formula  symmetry  functional  B/G
Ca$_2$GaNi$_5$Y$_4$  I-43d  ML-r2SCAN  2.85